Neural-network predictions for possibly hypothetical materials (not first-principles results).

With ML-DFT (r2SCAN), we obtain for a dilute Sc impurity in cubic Pd (Fm3̄m) a solution energy relative to the elemental solute of -3.7 eV.